Calculated results with some random noise added

- diamond, As on the C sublattice next to P on the C sublattice: approximate HSE06 complex binding energy with E_F at the valence band's top -3.23 eV
- HfZrO4 in Pc, Ga occupying one Hf site adjacent to one N atom in place of a host O atom, an ordered alloy: approximate HSE06 (remark: Ga_Hf–N_O(+4) has rearranged away from the named sites) energy of the +4/+3 transition above the valence band top 1.36 eV
- hexagonal GaN, nearest-neighbour pair of a single Ga vacancy and Zn occupying one Ga site: approximate HSE06 (remark: Zn_Ga–v_Ga can rearrange into a lower defect) -2/-3 thermodynamic level below the CBM 1 eV
- monoclinic HfO2, one F atom in place of a host O atom next to Si occupying one Hf site: approximate HSE06 binding energy (positive if they attract) (Fermi level at mid-gap) 0.15 eV
- β-Ga2O3, nearest-neighbour pair of the Be-on-Ga substitution and an interstitial H atom: approximate HSE06 charge-neutral pair binding energy 4.4 eV
- baddeleyite (ZrO2), Ga_Zr substitution paired with a silicon atom occupying a zirconium site: approximate HSE06 (remark: the host may rearrange around Ga_Zr–Si_Zr(+1); the host may rearrange around Ga_Zr–Si_Zr(+2)) transition level for +2/+1 relative to the VBM 0.35 eV
- 4H-SiC, nearest-neighbour configuration of a single B atom replacing Si and one C atom in place of a host Si atom: approximate HSE06 0/-1 level below the conduction band minimum 2.39 eV
- zinc-blende GaAs, complex of the In-on-Ga substitution and the As-on-Ga substitution at nearest-neighbour separation: approximate HSE06 charge-conserving binding energy for As_Ga(0) + In_Ga(0) → As_Ga–In_Ga(0) 0.24 eV